Estimates for ideal, clean interfaces

compound, theory, remark, work of separation [J/m2]
BaO (100)/LiOH (001) stack, surrogate r2SCAN+rVV10, -, 0.68
film of Hf (0001) on ZnAl2O4 (001), surrogate r2SCAN+rVV10, this method failed a lab check: a work of adhesion's change between two substrates, 1.7